Machine-learning estimates for materials that may not exist.

an ML model of a learned potential predicts that 57.3SiO2–38.5SrO–4.2Sc2O3 glass (mol%) has a density (d) of 3.32 g/cm^3.